Note: every value here is a machine-learned estimate of the named method's result; none was calculated or measured. Some random noise has been added.

Here the interface segregation energy (lowest-energy interface site minus semiconductor bulk site) for the Ga_Si substitutional defect located at the Si(001)/amorphous Al2Hf2O7 boundary (remark: an idealized interface; a learned potential made the glass) is given by estimated r2SCAN as 0.1 eV.
For Sr(111) deposited over 7.8e14 atoms/cm² of H on Al-ended V2AlC(0001) (211 MAX structure) (remark: this method has passed no lab check, and failed one on pairs that react), the estimated r2SCAN+rVV10 work of separation (relaxed, with the impurity staying on whichever surface gives the lower energy) is 1.0 J/m².
When monoclinic tungsten trioxide-type WO3(-101) covered first with C at an areal density of 5.3 nm^-2 and then with Bi(0001) (remark: this method failed a lab check: a work of adhesion's change between two substrates) is treated with estimated r2SCAN+rVV10, the work of separation is about 0.5 J/m2.
The estimated r2SCAN functional places the interfacial dopant segregation energy for amorphous TaYO4 on Si(001) with one Ru atom in an interstitial position at the interface (remark: an idealized interface; a learned potential made the glass) at -1.0 eV.
At the estimated HSE06 level, the trapping energy (energy released when the neutral cluster binds one more neutral interstitial) for the Ag_i defect held at a complex of one vacancy and four B on adjoining lattice sites in silicon is 3.7 eV.
With exchange and correlation described by estimated r2SCAN+rVV10, the relaxed work of adhesion for an interface holding 12.1 O atoms per square nanometre between Au(001) and Hf-ended orthorhombic perovskite-type SrHfO3(101) (remark: this method failed a lab check: a work of adhesion's change between two substrates) is 1.70 J/m2.
Estimated HSE06 | a pair of adjacent defects in TiO2 (I41/amd) comprising the vanadium-on-Ti substitution and a vacancy on the Ti sublattice | neutral-pair binding energy (positive when the pair is more stable than its separate neutral parts) | 3.79 eV
When a single Mg atom replacing Ti in the first coordination shell of Ag at an interstitial site in SrTiO3 (I4/mcm) is treated with estimated HSE06, the binding energy (drop in energy from two distant neutral defects to one neutral pair) is 3.0 eV.
Based on estimated HSE06, the defect-pair binding energy for a pair of adjacent defects in BeO comprising the C interstitial and substitutional N on the O site (remark: all defects neutral) is estimated at about 3.9 eV.
Estimated HSE06 puts the pair stabilization energy (energy saved by combining two neutral defects into a neutral complex) for one Hf atom in place of a host Si atom immediately neighbouring one Nb atom in place of a host Si atom in SiGe at about 0.59 eV.
Going by estimated HSE06, the pair binding energy (energy of the isolated neutral defects minus that of the neutral pair) for the first-neighbour pair formed by Sr at a site normally held by Si and Nb at an interstitial site in ZrSiO4 (I41/amd) should be 7.87 eV.
If estimated r2SCAN is used for Cr(110) in contact with matlockite-type LaOBr(001) across an interface containing H impurities at 4.9e14 cm⁻² (remark: not checked against measurements), the resulting interfacial work of separation (both surfaces relaxed, impurity retained by the one that binds it more strongly) is about 0.4 J/m².
As for the defect in Ge (Fd-3m) made by adding an extra Hf atom between lattice sites to the N3V cluster (remark: all defects neutral), the interstitial-to-cluster binding energy with estimated HSE06 comes out at 4.50 eV.
The entry for the Ir(111)/tetragonal zirconia-type HfO2(101) interface with an amount of S equivalent to 3/4 ML (remark: not checked against measurements) records the estimated r2SCAN separation energy per unit area (after relaxation, impurity kept on the side that minimizes the energy) as about 0.16 J/m².
If you need the segregation energy per atom (most stable interface position minus a position inside the semiconductor) for an extra Zr atom between lattice sites at the buried interface of Rh2Si-covered Si(110) (remark: an idealized interface), estimated r2SCAN gives -2.3 eV.
